Crystal  Symmetry  System  Method  Remark  Result
glassy N₈₃Si₁₇ (density 2.782 g/cm³)  -  -  ML-r2SCAN  a learned potential made the glass  DC dielectric constant 7.6
BaCrGe4O10  P4/ncc  at 300 K  ML-r²SCAN+U  -  lattice thermal conductivity κ_pure of isotopically pure material 1.42 W/m·K
GaSb/GaSb₀.₈₁₂₅As₀.₁₈₇₅ heterostructure, pseudomorphic on InAs₀.₈₇₅Sb₀.₁₂₅(001)  -  -  ML-HSE06+SOC  this method failed a lab check  barrier height for holes going from GaSb to GaAs₀.₁₈₇₅Sb₀.₈₁₂₅ 0.00 eV
Sc12Ge3Bi4Te14Se  R3  -  ML-r2SCAN  -  heat of formation -1.13 eV per atom
La₅Co₁₉P₁₂  #225  -  ML-r2SCAN  -  bulk modulus 162 GPa
glassy In₅Sb₂Te₉₃ (at.%)  -  -  ML-r²SCAN+rVV10  a learned potential made the glass  ΔEf 0.07 eV per atom
Ca₈As₂S₅  #36  300 K  ML-r2SCAN  -  lattice thermal conductivity κ_pure of isotopically pure material 2.08 W/m·K
Rb2PdS2  Immm  (011) surface  ML-r²SCAN+rVV10  -  γ_surf 0.41 J/m^2
Nb₂Ag₂Mo₃O₁₅  #14  -  ML-r2SCAN  -  predicted band-gap energy 2.01 eV
amorphous SiO₂/HfO₂ with a mixed-oxide dipole layer (50% In, 50% Sn, 3.6×10¹⁴ cations/cm²)  -  -  ML-r2SCAN  a learned potential made the glass; this method failed a lab check; the HfO2 is largely crystalline  threshold voltage shift ΔVth -0.083 V
(010)-oriented C₂H₅N₃OS surface  #14  -  ML-r²SCAN+rVV10  -  γ_surf 0.20 J/m^2
glassy B₂₁C₅N₃₈S₃₆ (at.%, density 2.335 g/cm³)  -  -  ML-r²SCAN+rVV10  a learned potential made the glass  ΔEf -0.48 eV per atom
(001)-oriented Gd₂W₂Mg₃ surface  #12  -  ML-r2SCAN  -  workfunction 3.38 eV
Cs₂CuI₂F₂  #64  -  ML-r²SCAN+rVV10  without LO-TO splitting  highest-frequency Γ mode without LO–TO splitting 389 cm-1
(110)-oriented Hf₃N₄ surface  #220  from the bulk band edges  ML-HSE06  -  ionization potential (IP) 3.56 eV
Ni6GeSi  P4/mmm  (104) surface  ML-RPBE  -  RPBE ΔE_ads(*N) 0.12 eV